Surrogate-model predictions

[estimated r²SCAN+rVV10] Pnma TiB(101) on Fm-3m Ca(100): W_sep = 2.32 J/m^2
[estimated r²SCAN+rVV10] nickel arsenide (10-11) grown on red lead (110) (remark: this method failed a lab check: work of separation): W_sep = 1.32 J/m^2
[estimated r²SCAN+rVV10] FeAl3Si2(001) grown on Cu2HgSiTe4(001) (remark: this method failed a lab check: work of separation): W_sep = 1.54 J/m^2
[estimated r²SCAN+rVV10] Fm-3m La(110) on Fm-3m SrO(100) (remark: this method failed a lab check: work of separation): W_sep = 1.13 J/m^2